# Properties predicted by machine learning for possibly hypothetical materials

Compound	Space group	Functional	Dimensionless Fröhlich coupling strength for electrons
Y2Lu4O9	Pnma	ML-DFT-r2SCAN	2.08
BaSrH4O4	Cm	ML-DFT-r2SCAN	3.44
ordered Mg0.25Cd0.5Zn0.25Se	I-4	ML-r²SCAN+rVV10 and r²SCAN	0.49
Si2Cr2O7	C2/c	ML-DFT-r2SCAN	2.69
Rb2Si3PbW5O24	R-3m	ML-DFT-r2SCAN	3.9
LuZn3Hf3F21	C2/c	ML-DFT-r2SCAN	4.5
KCuZrSe3	Cmcm	ML-r²SCAN+rVV10 and r²SCAN	2.23
SrGa2O4	Fd-3m	ML-DFT-r2SCAN	1.65
BeZnSn2As4	I-42m	ML-DFT-r2SCAN	0.066
RbTl2BSe3	P21/m	ML-r²SCAN+rVV10 and r²SCAN	2.13
AgYGeS4	P21	ML-r²SCAN+rVV10 and r²SCAN	1.74
Bi2O2(SeO4)	C2/c	ML-DFT-r2SCAN	2.37
Pr4O4(AsO4)Br	P42/m	ML-DFT-r2SCAN	2.76
Ho3Sc2NiO8	R3m	ML-DFT-r2SCAN	3.25
IrAlF6	R-3	ML-DFT-r2SCAN	5.2
BaSr2(VO4)2	Cmcm	ML-DFT-r2SCAN	6.9
Mg(IO4)2	P21/c	ML-DFT-r2SCAN	2.11
ordered Al0.25Ga0.75N	P-43m	ML-DFT-r2SCAN	0.49
RbErSiS4	P-62m	ML-r²SCAN+rVV10 and r²SCAN	3.34
Ga3GeN3	P21/c	ML-DFT-r2SCAN	0.51
Zn2WO5	C2	ML-DFT-r2SCAN	3.63
MgSnO2(OH)2	C2/m	ML-DFT-r2SCAN	1.54
NaLi2La3O6	I41/amd	ML-DFT-r2SCAN	3.36
K2CaP2O7	P21/c	ML-DFT-r2SCAN	3.60
Hg2As3Cl	C2/c	ML-DFT-r2SCAN	0.70
RbKTiO3	P21/m	ML-DFT-r2SCAN	7.6
Mn2P16IrPd	C2	ML-DFT-r2SCAN	0.203
Ca11ZnC24	Pm	ML-DFT-r2SCAN	2.07
Hf3S3N2	Cm	ML-DFT-r2SCAN	1.53
CuGaMo2O8	C2/c	ML-DFT-r2SCAN	1.18
LaV3O9	C2/c	ML-DFT-r2SCAN	6.5
Rb5Na6B11O22	C2	ML-DFT-r2SCAN	4.4